Surrogate-model predictions

Crystal & Functional & Remark & Ideal work of separation [J m⁻²] \\
\hline
Pm-3m Ti3AlN(110) on R-3m KHoS2(10-14) & ML-predicted r2SCAN+rVV10 & this method failed a lab check: work of separation & 1.97 \\